Crystal & Space group & System & Method & Remark & Result \\
\hline
cerium disilicide & I4₁/amd & neutral point defect V_Ce, Ce-rich & ML-r2SCAN meta-GGA & - & E_form 3.56 eV \\
melt-quenched amorphous WAs (atomic ratio W:As = 54:46) & - & - & ML-r2SCAN+rVV10 & a learned potential made the glass & Young's modulus 115 GPa \\
melt-quenched amorphous InAgTeSe (atomic ratio In:Ag:Te:Se = 12:8:38:42) & - & - & ML-r2SCAN with HSE06's shift & a learned potential made the glass; this method failed a lab check & predicted optical gap E_opt from Tauc extrapolation 0.59 eV \\
LiY2SbO6 & R3 & (10-11) surface, from the bulk band edges & ML-HSE06 hybrid DFT & - & ionization potential (IP) 6.98 eV \\
Na(110)/diamond-type C(001) & - & - & ML-r2SCAN+rVV10 & this method failed a lab check & interfacial work of separation 1.59 J/m^2 \\
amorphous Si80B20 oxynitride with 43% N & - & - & ML-r2SCAN+rVV10 & a learned potential made the glass & dens. 2.49 g cm⁻³ \\
amorphous Sb51Ti43La6 oxynitride with 21% N & - & - & ML-r2SCAN meta-GGA & a learned potential made the glass & E_form -1.98 eV atom⁻¹ \\
HfSi on CdS(10-10) & - & - & ML-r2SCAN meta-GGA & - & interface energy E_int 0.07 J/m^2 \\
BaThBr₆ bilayer & - & - & ML-r2SCAN+rVV10 & this method failed a lab check & work of adhesion 0.374 J/m^2 \\
Yb₃Si₅ on AlN(0001) & - & - & ML-r2SCAN with HSE06 band edges & this method failed a lab check & electron barrier height 2.39 eV \\
(11-20)-oriented V₄BIn₃ surface & P6₃/mmc & - & ML-DFT (PBEsol) & - & electron work function 4.19 eV \\
fcc palladium & - & Zr in dilute solid solution & ML-r2SCAN meta-GGA & - & solution energy relative to the elemental solute -3.67 eV \\
SrZnPF & P4/nmm & point defect La_Sr & ML-r2SCAN with HSE06 band edges & further charges may be stable & E(1+/0) - E_VBM 1.69 eV \\
(01-1)-oriented Sr₂Ca₂MnTiGe₂O₁₂ surface & P1 & - & ML-r2SCAN meta-GGA & - & γ_surf 1.32 J/m^2 \\
CaCu₂Si & P2₁/c & - & ML-r2SCAN meta-GGA & - & Drude plasma frequency 2.88 eV \\
(103)-oriented V₂Zn surface & I4/mmm & - & ML-r2SCAN meta-GGA & - & γ_surf 2.21 J/m^2 \\
In0.9375Ga0.0625Sb/Cd0.1875Mg0.8125Te on In0.8125Al0.1875Sb(001) & - & - & ML-HSE06 + spin-orbit coupling & this method failed a lab check & CBO (Cd₀.₁₈₇₅Mg₀.₈₁₂₅Te − In₀.₉₃₇₅Ga₀.₀₆₂₅Sb) 1.17 eV \\
melt-quenched amorphous Si₃₂.₈Ti₂.₅O₅₃.₁N₁₁.₇ & - & - & an ML model of a learned potential & - & dens. 2.43 g cm⁻³ \\
PmScSiO₅ & P2₁/c & point defect Liᵢ, in the growth that favours it most & ML-r2SCAN with HSE06 band edges & further charges may be stable & formation energy ΔE_f with the Fermi level at the center of the bandgap -0.08 eV \\
MgAl2SiP4 & P-42m & Ge on P's site, in the growth that favours it most & ML-r2SCAN with HSE06 band edges & further charges may be stable & formation energy ΔE_f with the Fermi level at the center of the bandgap 1.45 eV \\
Sr₃GeO(010)/Ba₂CaWO₆(112) interface & - & - & ML-r2SCAN+rVV10 with HSE06 band edges & - & VBO (Sr₃GeO − Ba₂CaWO₆) 4.26 eV \\
Er2SnS5 & Imm2 & - & ML-r2SCAN+rVV10 & 4f levels left out & predicted band-gap energy 1.71 eV \\
amorphous Mg63Al23Si14 oxide & - & - & ML-r2SCAN+rVV10 & a learned potential made the glass & dens. 2.95 g cm⁻³ \\
melt-quenched amorphous BaAgSeS (atomic ratio Ba:Ag:Se:S = 22:10:41:27) & - & - & ML-r2SCAN meta-GGA & a learned potential made the glass & static relative permittivity 16.3 \\